Rough figures, taken from calculations and perturbed at random.

The approximate HSE06 functional places the binding energy for neutral pair from neutral constituents (positive = bound) for Ge_{C}–O_{C} in cubic diamond (C) at 2.15 eV.
For Mg_{Hf}–Zr_{Hf} in HfO2 (Pca21) (remark: the host may rearrange around Mg_Hf(0)), we find the approximate HSE06 binding energy for neutral pair from neutral constituents (positive = bound) to be 0.14 eV.
For the Ba2PbO4(110)/AlP(110) heterojunction, the electron barrier from AlP into Ba2PbO4 expected from approximate r2SCAN+rVV10 with HSE06 band edges is about -1.50 eV.
Approximate r2SCAN+rVV10 with HSE06 band edges predicts the electron barrier from In2Se3-tet into BiClTe for 1L-BiClTe/1L-In2Se3-tet to be -0.47 eV.
Approximate HSE06 | C_{O}–Cl_{O} in m-ZrO2 (remark: the host may rearrange around C_O–Cl_O(+7); C_O–Cl_O(+7) may not be converged; a level of C_O–Cl_O may be missing) | charge-state transition level (7+/4+) referenced to the VBM | 2.4 eV
In the approximate r2SCAN description of P_{In}–Si_{In} in zinc-blende InP (F-43m), the binding energy for (P_{In}–Si_{In})^• formed from P_{In}^× + Si_{In}^• (positive = bound) is 0.6 eV.
Note that the approximate r2SCAN impurity energy on the Ga sublattice in the first atomic plane of Al0.5Ga0.5As, referenced to the principal interfacial site for substitutional Sn on the Al or Ga site at the Al0.5Ga0.5As/GaAs(001) heterointerface (areal density 1.56 × 10¹⁴ cm⁻²) is about 0.0 eV.
We consider Te in place of Ge or Si at the interface of Si0.5Ge0.5 on Si(110) (0.6×10¹⁴ per cm²) (remark: the alloy is an ordered stand-in), for which the approximate r2SCAN bulk-to-interface segregation energy ΔE_seg (Si0.5Ge0.5 bulk reference) is about 0.05 eV.
The approximate r2SCAN bulk-to-interface segregation energy ΔE_seg (Si0.75Ge0.25 bulk reference) for F as an interstitial at the interface of Si0.75Ge0.25 on Si(001) (1.69×10¹⁴ per cm²) (remark: the alloy is an ordered stand-in) is 0.07 eV.
According to approximate r2SCAN+rVV10 with HSE06 band edges, the hole barrier from HfS2 into YOBr for 1L-YOBr/1L-HfS2 (remark: this method failed a lab check: barrier for holes) equals about 1.16 eV.
Method: approximate r2SCAN; property: maximum saddle-point energy of jumps in which the solute moves; structure: Hf-vacancy-assisted migration of Hf-site Sn in polar orthorhombic HfO2 (q = -4) (remark: The r2SCAN search in the smaller supercell gave a path whose top lies 0.5 eV above this path's highest saddle in that same cell; The r2SCAN search in 96 sites also met a path whose top is at only about 2.2 eV); value: 2.30 eV.
Modelling La-vacancy-assisted migration of La-site B in hexagonal La2O3 (q = -3) with approximate r2SCAN, one finds that the ΔEm for migration in the (0 0 1) plane is 1.3 eV.
The short answer is that the approximate HSE06 binding energy for neutral pair from neutral constituents (positive = bound) for Ge_{Si}–N_{O} in α-quartz SiO2 (P3221) is about 0.58 eV.
The binding energy for (N_{O}–H_{i})^•••••• formed from N_{O}^••••• + H_{i}^• (positive = bound) for N_{O}–H_{i} in hafnon (HfSiO4) (remark: N_O–H_i(+6) may not be converged; the host may rearrange around N_O–H_i(+6); N_O(+5) may not be converged; the host may rearrange around N_O(+5)), according to approximate HSE06, is about -1.06 eV.
